Surrogate-model predictions

Si-I, platinum–chlorine complex (Pt_Si–Clᵢ) by estimated HSE (remark: shallow levels aren't counted) → (+/0) defect level above the top of the valence band 0.58 eV